Estimated by a model fitted to DFT

surrogate HSE predicts that W_Hf-W_Hf in polar orthorhombic HfO2 (Pca2_1) has a pair binding energy for (W_Hf-W_Hf)[0] formed from W_Hf[0] + W_Hf[0] (positive means attraction) of 0.23 eV. estimated HSE predicts that interstitial phosphorus diffusion in 3C-SiC (3+ charge state) has a migration barrier of 2.45 eV.